Machine-learning estimates for known or invented materials:

ML-DFT (r2SCAN) run on AcLuO₂Se [P2₁/m] finished: B/G = 2.3
ML-DFT (r2SCAN) run on Fe₄CoAg₂Ir₃ [Pmm2] finished: B/G = 2.8
ML-DFT (r2SCAN) run on La₆Sc₂Zn₃In₅Cu₃ [Cm] finished: B/G = 1.9
ML-r²SCAN+U run on Ba4FMn2IrO12 [R3m] finished: B/G = 2.2